Surrogate-model predictions

Calculations on Cl on C's site next to interstitial Na in β-SiC with estimated HSE06 (remark: shallow levels aren't counted) yield a thermodynamic +4/+3 level above the valence band of 0.74 eV.